Output of a DFT surrogate for materials that may not exist (not simulated directly):

amorphous Si24N39H24C13 at 2.618 g/cm³
functional: ML-r²SCAN+rVV10
remark: a learned potential made the glass
formation energy per atom: -0.64 eV atom⁻¹

(B$_2$O$_3$)$_{0.408}$(BaO)$_{0.462}$(Y$_2$O$_3$)$_{0.131}$ glass
functional: ML-r²SCAN+rVV10
remark: a learned potential made the glass
formation energy per atom: -3.08 eV atom⁻¹